Estimated by a model fitted to DFT

surrogate r2SCAN+rVV10 run on P-6m2 MoP(10-10) with a P4132 Mo3Al2C(100) overlayer finished: work per unit area to separate the interface into two free surfaces = 3.5 J/m²